Machine-learning estimates for known or invented materials:

CdS (cadmium(II) sulfide) in P6_3mc, No. 186, Y-for-Cd substitution (Y_Cd)
functional: ML-DD-RSH-CAM
remark: further charges may be stable
transition level above valence band (+1/0): 2.79 eV

La3AgSnS7 in P63, Sn on La's site
functional: ML-r²SCAN with HSE06 band edges
remark: further charges may be stable
transition level above valence band (+1/0): 0.66 eV